Y4ZrAsO10 (I-4) by ML-r²SCAN => electron Frohlich coupling 5.1
ThRhPd2 (P4/mmm) by ML-r²SCAN => elastic constant (C66) 75.7 GPa